{"formula": "Cu2Al2Se3S", "sg": "No. 5", "xc": "ML-r2SCAN + spin-orbit coupling", "spin-splitting coefficient αVB [eV Å]": 0.1181}
{"formula": "Cs2KZn2F7", "sg": "No. 139", "xc": "ML-r2SCAN + spin-orbit coupling", "spin-splitting coefficient αVB [eV Å]": 0.0000}
{"formula": "Na2CaV4O12", "sg": "No. 125", "xc": "ML-r2SCAN + spin-orbit coupling", "spin-splitting coefficient αVB [eV Å]": 0.0000}
{"formula": "LaNiAsO6", "sg": "No. 2", "xc": "ML-r2SCAN + spin-orbit coupling", "spin-splitting coefficient αVB [eV Å]": 0.0000}
{"formula": "Cs2LiSbBr6", "sg": "Fm-3m", "xc": "ML-r2SCAN + spin-orbit coupling", "spin-splitting coefficient αVB [eV Å]": 0.0000}
{"formula": "Cu2InGaS4", "sg": "No. 121", "xc": "ML-r2SCAN + spin-orbit coupling", "spin-splitting coefficient αVB [eV Å]": 0.0874}
{"formula": "Fr2KNaW2O4F8", "sg": "P4/nmm", "xc": "ML-r2SCAN + spin-orbit coupling", "spin-splitting coefficient αVB [eV Å]": 0.0000}
{"formula": "Mg3Ge3V2O12", "sg": "I212121", "xc": "ML-r2SCAN + spin-orbit coupling", "spin-splitting coefficient αVB [eV Å]": 0.0196}